These calculated values have been blurred a little, so none is exact

| formula | system | method | remark | +1/0 level relative to the VBM [eV] |
|---|---|---|---|---|
| monoclinic HfO2 | Sr_Hf-Ta_Hf pair | approximate HSE06 | the host may rearrange around Sr_Hf–Ta_Hf(+1) | 0.99 |